Surrogate-model predictions

{"formula": "diamond cubic Si", "sg": "Fd-3m", "case": "Ag on Si's site next to N on Si's site", "xc": "ML-predicted HSE06 hybrid DFT", "remark": "shallow levels aren't counted", "transition level above valence band (0/-1) [eV]": 0.68}
{"formula": "B4 zinc(II) oxide", "case": "K-F pair (K_i–F_i)", "xc": "estimated HSE06 hybrid DFT", "binding energy (positive if they attract) (F_i(0) + K_i(+1) → F_i–K_i(+1)) [eV]": 0.38}
{"formula": "alpha-aluminium oxide", "sg": "R-3c, No. 167", "case": "Cl-Be pair (Cl_O–Be_Al)", "xc": "ML-HSE06 hybrid DFT", "remark": "shallow levels aren't counted", "transition level above valence band (+2/+1) [eV]": 0.79}
{"formula": "tetragonal strontium titanium oxide", "sg": "I4/mcm, No. 140", "case": "Si-Fe pair (Si_O–Fe_Ti)", "xc": "ML-predicted HSE06 hybrid DFT", "binding energy (positive if they attract) (Fe_Ti(+1) + Si_O(+6) → Fe_Ti–Si_O(+7)) [eV]": 0.37}
{"formula": "rhombohedral perovskite lanthanum aluminum oxide", "case": "Li-F pair (Li_i–F_O)", "xc": "ML-HSE06 hybrid DFT", "binding energy (positive if they attract) (Fermi level at the valence band's top) [eV]": -0.07}
{"formula": "bixbyite indium sesquioxide", "case": "interstitial Zr diffusion, q = +2", "xc": "ML-HSE06 hybrid DFT", "migration barrier [eV]": 1.9}
{"formula": "monoclinic ZrO2", "sg": "P21/c", "case": "Ba on Zr's site next to Nb on Zr's site", "xc": "estimated HSE06 hybrid DFT", "binding energy (positive if they attract) (Fermi level at the host's own trapped hole's level) [eV]": 0}
{"formula": "2H-tungsten(IV) selenide", "case": "Zr-Ag pair (Zr_W–Ag_W)", "xc": "surrogate HSE06 hybrid DFT", "remark": "shallow levels aren't counted", "transition level above valence band (-2/-3) [eV]": 1.27}
{"formula": "zinc-blende gallium(III) phosphide", "case": "Li-Be pair (Li_i–Be_i)", "xc": "ML-predicted HSE06 hybrid DFT", "binding energy (positive if they attract) (Be_i(+2) + Li_i(+1) → Be_i–Li_i(+3)) [eV]": -0.68}
{"formula": "4H-carborundum", "case": "Se-S pair (Se_Si–S_Si)", "xc": "ML-HSE06 hybrid DFT", "remark": "shallow levels aren't counted", "transition level above valence band (+2/+1) [eV]": 1.99}
{"formula": "zirconium orthosilicate", "sg": "I4_1/amd, No. 141", "case": "La-Be pair (La_Si–Be_Si)", "xc": "ML-predicted HSE06 hybrid DFT", "binding energy (positive if they attract) (Be_Si(0) + La_Si(-1) → Be_Si–La_Si(-1)) [eV]": 1.62}
{"formula": "CaF2", "sg": "Fm-3m", "case": "Se on F's site next to a vacancy of Ca", "xc": "ML-predicted HSE06 hybrid DFT", "remark": "shallow levels aren't counted", "transition level above valence band (+1/0) [eV]": 2.75}
{"formula": "β-trisilicon tetranitride", "sg": "P6_3/m, No. 176", "case": "Ga-Ba pair (Ga_Si–Ba_Si)", "xc": "ML-HSE06 hybrid DFT", "binding energy (positive if they attract) (between neutral defects) [eV]": 1.01}
{"formula": "wurtzite BeO", "sg": "P63mc", "case": "B on Be's site next to S on O's site", "xc": "estimated HSE06 hybrid DFT", "remark": "shallow levels aren't counted", "transition level above valence band (-1/-3) [eV]": 8.26}
{"formula": "hexagonal boron nitride", "case": "F-B pair (F_N–B_N)", "xc": "ML-HSE06 hybrid DFT", "binding energy (positive if they attract) (B_N(-2) + F_N(0) → B_N–F_N(-2)) [eV]": 1.47}
{"formula": "bulk 2H-tungsten disulphide", "case": "interstitial F diffusion, q = +1", "xc": "ML-estimated r2SCAN meta-GGA", "migration barrier [eV]": 1.23}
{"formula": "HfO2", "sg": "Pca21", "case": "Be on Hf's site next to F on O's site", "xc": "ML-predicted HSE06 hybrid DFT", "binding energy (positive if they attract) (Be_Hf(+1) + F_O(+1) → Be_Hf–F_O(+2)) [eV]": 0.53}
{"formula": "anatase titania", "case": "P-P pair (P_Ti–P_O)", "xc": "surrogate HSE06 hybrid DFT", "binding energy (positive if they attract) (Fermi level at the conduction band's bottom) [eV]": 1.1}
{"formula": "c-boron monoarsenide", "case": "N-Ca pair (N_As–Ca_B)", "xc": "ML-HSE06 hybrid DFT", "binding energy (positive if they attract) (Ca_B(0) + N_As(0) → Ca_B–N_As(0)) [eV]": 1.73}
{"formula": "bulk 2H-molybdenum(IV) sulfide", "case": "interstitial W diffusion, q = 0", "xc": "ML-HSE06 hybrid DFT", "migration barrier [eV]": 1.45}
{"formula": "zinc-blende ZnS", "case": "interstitial Pt diffusion, q = 0", "xc": "ML-HSE06 hybrid DFT", "migration barrier [eV]": 0.87}
{"formula": "CdTe", "sg": "F-43m", "case": "N migration by the interstitial mechanism, zinc-blende, charge -2", "xc": "surrogate r2SCAN meta-GGA", "migration barrier [eV]": 1.14}
{"formula": "hafnium zirconate", "sg": "Pc, No. 7", "case": "W-Ag pair (W_Hf–Ag_Zr), an ordered alloy", "xc": "surrogate HSE06 hybrid DFT", "binding energy (positive if they attract) (Ag_Zr(-3) + W_Hf(0) → Ag_Zr–W_Hf(-3)) [eV]": 0.22}
{"formula": "tetragonal stannous oxide", "case": "vacancy-mediated S diffusion on the O sublattice, q = +2", "xc": "ML-r2SCAN meta-GGA", "migration barrier [eV]": 1.49}
{"formula": "α-quartz silicon dioxide", "case": "Be-Al pair (Be_Si–Al_Si)", "xc": "ML-estimated HSE06 hybrid DFT", "binding energy (positive if they attract) (Al_Si(0) + Be_Si(+1) → Al_Si–Be_Si(+1)) [eV]": 1.48}
{"formula": "zinc-blende GaSb", "sg": "F-43m", "case": "Si on Sb's site next to Ta on Ga's site", "xc": "ML-estimated HSE06 hybrid DFT", "binding energy (positive if they attract) (between neutral defects) [eV]": 0.03}
{"formula": "β-Ga2O3", "sg": "C2/m", "case": "C on Ga's site next to Hf on Ga's site", "xc": "ML-predicted HSE06 hybrid DFT", "binding energy (positive if they attract) (C_Ga(+1) + Hf_Ga(+1) + 2 e⁻ → C_Ga–Hf_Ga(0)) [eV]": 0.39}
{"formula": "zinc-blende SiGe", "sg": "F-43m", "case": "O on Ge's site next to interstitial O, an ordered alloy", "xc": "surrogate HSE06 hybrid DFT", "binding energy (positive if they attract) (O_Ge(0) + O_i(0) → O_Ge–O_i(0)) [eV]": 1.27}
{"formula": "wurtzite GaN", "sg": "P63mc", "case": "I on N's site next to interstitial Be", "xc": "ML-HSE06 hybrid DFT", "remark": "shallow levels aren't counted", "transition level above valence band (+4/+2) [eV]": 1.99}
{"formula": "rutile GeO2", "sg": "P42/mnm", "case": "Ga on O's site next to W on Ge's site", "xc": "ML-HSE06 hybrid DFT", "binding energy (positive if they attract) (between neutral defects) [eV]": 2.07}
{"formula": "zinc-blende ZnSe", "case": "interstitial P diffusion, q = +1", "xc": "surrogate HSE06 hybrid DFT", "migration barrier [eV]": 0.84}
{"formula": "B1 magnesia", "case": "vacancy-F pair (V_O–F_O)", "xc": "surrogate HSE06 hybrid DFT", "remark": "shallow levels aren't counted", "transition level above valence band (+1/0) [eV]": 6.43}